Machine-learning estimates, not calculations

Within surrogate r²SCAN+rVV10, Fm-3m TiN(100) on P21/c Ba3P14(010) (remark: this method failed a lab check: work of separation) is found to have a work of separation of 0.59 J/m^2.

Within surrogate r²SCAN+rVV10, marcasite-type copper diselenide (101) on top of monoclinic Co$_{2}$Al$_{9}$(001) is found to have a work of separation of 2.26 J/m^2.

Within surrogate r²SCAN+rVV10, hexagonal molybdenum mononitride (10$\bar{1}$0) on top of cubic calcium sulfide (100) (remark: this method failed a lab check: work of separation) is found to have a work of separation of 0.87 J/m^2.

tetragonal Nb$_{5}$Te$_{4}$(110) on top of pyrochlore bismuth iridate (100) was studied in surrogate r²SCAN+rVV10, where its work of separation equals 1.26 J/m^2.